Surrogate-model predictions

Formula	Theory	Remark	Work of separation [J/m^2]
hexagonal YSi2(11-20)/rhombohedral MoB2(01-12)	ML-estimated r²SCAN+rVV10	-	2.87
cubic LuNiSb(110)/cubic CaSe(100)	ML-estimated r²SCAN+rVV10	-	0.75
hexagonal BN(0001)/cubic CdF2(111)	ML-estimated r²SCAN+rVV10	-	0.34
hexagonal HfB2(0001)/cubic Ge(110)	ML-estimated r²SCAN+rVV10	this method failed a lab check: work of separation	3.64
monoclinic TaSb2(001)/orthorhombic Gd3NbO7(010)	ML-estimated r²SCAN+rVV10	this method failed a lab check: work of separation	1.36
Pm-3m HoTl(110) on I-4 Ti3Ge(110)	ML-estimated r²SCAN+rVV10	-	2.42
Pca21 HfO2(100) on Ia-3 Lu2O3(100)	ML-estimated r²SCAN+rVV10	-	2.32
tetragonal Mo3B2(100)/tetragonal Zr2Ni(101)	ML-estimated r²SCAN+rVV10	-	4.79
Fm-3m Li2Te(111) on P63/mmc CaIn2P2(10-12)	ML-estimated r²SCAN+rVV10	-	0.56
Nb(110) on WC-ended W2C(110) (ζ-Fe2N structure)	ML-estimated r²SCAN+rVV10	this method has passed no lab check, and failed one on pairs that react	4.92
orthorhombic Ir2Si(001)/cubic KMgF3(100)	ML-estimated r²SCAN+rVV10	this method failed a lab check: work of separation	0.57
cubic PtIn2(111)/tetragonal NbGa3(101)	ML-estimated r²SCAN+rVV10	-	2.07
trigonal HfTe2(0001)/cubic KMgF3(100)	ML-estimated r²SCAN+rVV10	this method failed a lab check: work of separation	0.23
orthorhombic AlInN2(010) [wurtzite (10-10)]/tetragonal BiOBr(001)	ML-estimated r²SCAN+rVV10	-	0.4
tetragonal W5Si3(110)/hexagonal LaZn5(11-21)	ML-estimated r²SCAN+rVV10	-	3.11
cubic Ti3AlC(110)/cubic CdSe(100)	ML-estimated r²SCAN+rVV10	this method failed a lab check: work of separation	2.83
tetragonal CuAlSe2(101)/cubic Mg3P2(110)	ML-estimated r²SCAN+rVV10	-	1.17
Bi(0001)/SrMoO4(112)	ML-estimated r²SCAN+rVV10	this method failed a lab check: a work of adhesion's change between two substrates	0.34
tetragonal HfH2(101)/cubic ThRh3(100)	ML-estimated r²SCAN+rVV10	-	4.53
cubic LaPd3(100)/cubic CoGa(110)	ML-estimated r²SCAN+rVV10	-	3.2
tetragonal ZrH2(101)/hexagonal Sr(0001)	ML-estimated r²SCAN+rVV10	-	1.19
cubic Ir(100)/cubic ScSb(100)	ML-estimated r²SCAN+rVV10	-	3.4
cubic Al(100)/orthorhombic RuB2(110)	ML-estimated r²SCAN+rVV10	-	2.98
hexagonal Ru(10-10)/cubic Rb2PtCl6(111)	ML-estimated r²SCAN+rVV10	this method failed a lab check: work of separation	1.07
orthorhombic Ga(100)/tetragonal FePt(101)	ML-estimated r²SCAN+rVV10	-	3.05
I4/mcm Pt3Ge(211) on I4/mcm TiSb2(112)	ML-estimated r²SCAN+rVV10	-	2.63
Fm-3m PaN(111) on Fd-3m Ti2C(111)	ML-estimated r²SCAN+rVV10	-	4.36
tetragonal CuAu(001)/cubic ZnSe(100)	ML-estimated r²SCAN+rVV10	this method failed a lab check: work of separation	1.53
TiN(001)/RuO2(100)	ML-estimated r²SCAN+rVV10	this method has passed no lab check, and failed one on pairs that react	2.57
monoclinic Co2Al9(001)/cubic TiIr3(100)	ML-estimated r²SCAN+rVV10	-	7
CoAl(110)/CoSi(110)	ML-estimated r²SCAN+rVV10	this method has passed no lab check, and failed one on pairs that react	3.24
orthorhombic ZrPtGe(100)/cubic Ge(100)	ML-estimated r²SCAN+rVV10	this method failed a lab check: work of separation	3.38